KNbO3/La0.5Y0.5ScO3 on PrScO3(001) by an ML model of a dielectric-dependent hybrid + SOC (remark: this method failed a lab check) → electron barrier from KNbO$_3$ into La$_{0.5}$Y$_{0.5}$ScO$_3$ 3.22 eV
β-(In$_x$Ga$_{1-x}$)$_2$O$_3$ (x = 0.25)/β-Al$_{0.25}$In$_{0.25}$Ga$_{1.5}$O$_3$ heterostructure on a (010) β-Ga$_2$O$_3$ substrate by an ML model of a dielectric-dependent hybrid + SOC (remark: this method failed a lab check) → electron barrier from β-In$_{0.5}$Ga$_{1.5}$O$_3$ into β-Al$_{0.25}$In$_{0.25}$Ga$_{1.5}$O$_3$ 0.49 eV
β-(Al$_x$Ga$_{1-x}$)$_2$O$_3$ (x = 0.125)/β-Al$_{0.25}$In$_{0.5}$Ga$_{1.25}$O$_3$ heterostructure on a ($\bar{2}$01) β-Ga$_2$O$_3$ substrate by an ML model of a dielectric-dependent hybrid + SOC (remark: this method failed a lab check) → electron barrier from β-Al$_{0.25}$Ga$_{1.75}$O$_3$ into β-Al$_{0.25}$In$_{0.5}$Ga$_{1.25}$O$_3$ -0.22 eV
SrSnTe$_3$/KTaO$_3$ heterostructure on a (001) SrZrO$_3$ substrate by an ML model of a dielectric-dependent hybrid + SOC (remark: this method failed a lab check) → electron barrier from SrSnTe$_3$ into KTaO$_3$ 0.01 eV
BaSnO3/PbZr0.25Sn0.75O3 on Ba0.5Pb0.5TiO3(001) by an ML model of a dielectric-dependent hybrid + SOC (remark: this method failed a lab check) → electron barrier from BaSnO$_3$ into PbZr$_{0.25}$Sn$_{0.75}$O$_3$ 1.02 eV
Ba$_{0.5}$Ca$_{0.5}$Hf$_{0.25}$Ti$_{0.75}$O$_3$/SrHfO$_3$ heterostructure on a (001) CaTi$_{0.75}$Ge$_{0.25}$O$_3$ substrate by an ML model of a dielectric-dependent hybrid + SOC (remark: this method failed a lab check) → electron barrier from Ba$_{0.5}$Ca$_{0.5}$Hf$_{0.25}$Ti$_{0.75}$O$_3$ into SrHfO$_3$ 2.22 eV
PbSnO$_3$/KTa$_x$Sb$_{1-x}$O$_3$ (x = 0.25) heterostructure on a (001) CaZrO$_3$ substrate by an ML model of a dielectric-dependent hybrid + SOC (remark: this method failed a lab check) → electron barrier from PbSnO$_3$ into KTa$_{0.25}$Sb$_{0.75}$O$_3$ -1.19 eV
AgNbO3/LaScO3 on Ba0.5Ca0.5HfO3(001) by an ML model of a dielectric-dependent hybrid + SOC (remark: this method failed a lab check) → electron barrier from AgNbO$_3$ into LaScO$_3$ 3.10 eV
LaGa$_x$Sc$_{1-x}$O$_3$ (x = 0.75)/SrSnO$_3$ heterostructure on a (001) SrTi$_{0.75}$Ge$_{0.25}$O$_3$ substrate by an ML model of a dielectric-dependent hybrid + SOC (remark: this method failed a lab check) → electron barrier from LaGa$_{0.75}$Sc$_{0.25}$O$_3$ into SrSnO$_3$ -2.53 eV
KTa$_x$Nb$_{1-x}$O$_3$ (x = 0.5)/KNbO$_3$ heterostructure on a (001) SrHf$_{0.75}$Sn$_{0.25}$O$_3$ substrate by an ML model of a dielectric-dependent hybrid + SOC (remark: this method failed a lab check) → electron barrier from KTa$_{0.5}$Nb$_{0.5}$O$_3$ into KNbO$_3$ -0.28 eV
CaSn0.75Ti0.25O3/PbZr0.75Sn0.25O3 on YInO3(001) by an ML model of a dielectric-dependent hybrid + SOC (remark: this method failed a lab check) → electron barrier from CaSn$_{0.75}$Ti$_{0.25}$O$_3$ into PbZr$_{0.75}$Sn$_{0.25}$O$_3$ -0.65 eV
LaAl$_x$Sc$_{1-x}$O$_3$ (x = 0.5)/Ba$_x$Sr$_{1-x}$TiO$_3$ (x = 0.5) heterostructure on a (001) PbHfO$_3$ substrate by an ML model of a dielectric-dependent hybrid + SOC (remark: this method failed a lab check) → electron barrier from LaAl$_{0.5}$Sc$_{0.5}$O$_3$ into Ba$_{0.5}$Sr$_{0.5}$TiO$_3$ -2.65 eV
β-(In$_x$Ga$_{1-x}$)$_2$O$_3$ (x = 0.25)/β-(Al$_x$Ga$_{1-x}$)$_2$O$_3$ (x = 0.25) heterostructure on a (010) β-Ga$_2$O$_3$ substrate by an ML model of a dielectric-dependent hybrid + SOC (remark: this method failed a lab check) → electron barrier from β-In$_{0.5}$Ga$_{1.5}$O$_3$ into β-Al$_{0.5}$Ga$_{1.5}$O$_3$ 0.97 eV
β-In0.5Ga1.5O3/β-AlIn0.25Ga0.75O3 on β-Al0.75In0.5Ga0.75O3(−201) by an ML model of a dielectric-dependent hybrid + SOC (remark: this method failed a lab check) → electron barrier from β-In$_{0.5}$Ga$_{1.5}$O$_3$ into β-AlIn$_{0.25}$Ga$_{0.75}$O$_3$ 0.65 eV
K$_x$Ag$_{1-x}$NbO$_3$ (x = 0.5)/KNbO$_3$ heterostructure on a (001) La$_{0.5}$Y$_{0.5}$ScO$_3$ substrate by an ML model of a dielectric-dependent hybrid + SOC (remark: this method failed a lab check) → electron barrier from K$_{0.5}$Ag$_{0.5}$NbO$_3$ into KNbO$_3$ -0.05 eV
LaGa$_x$Sc$_{1-x}$O$_3$ (x = 0.75)/Ba$_x$Pb$_{1-x}$HfO$_3$ (x = 0.5) heterostructure on a (001) BaZrO$_3$ substrate by an ML model of a dielectric-dependent hybrid + SOC (remark: this method failed a lab check) → electron barrier from LaGa$_{0.75}$Sc$_{0.25}$O$_3$ into Ba$_{0.5}$Pb$_{0.5}$HfO$_3$ -0.98 eV